| formula | theory | remark | work of separation [J/m²] |
|---|---|---|---|
| Cmce BaB2Se6(001) on Pnma CaH2(100) | ML-r2SCAN+rVV10 | this method failed a lab check | 0.42 |